Estimated by a model fitted to DFT

- HfO2 [Pca21], F_O substitution next to iron at a hafnium site: surrogate HSE06 (remark: shallow levels aren't counted) transition level above valence band (+1/0) 1.13 eV